Surrogate-model predictions

With ML-predicted r2SCAN+rVV10, we obtain for Pm-3m TiRe(110) on Cmcm BaPd(010) a work of separation of 2 J/m².
With ML-predicted r2SCAN+rVV10, we obtain for SrMg2Bi2(0001) (P-3m1) with a BiI3(0001) (R-3) overlayer a work of separation of 0.2 J/m².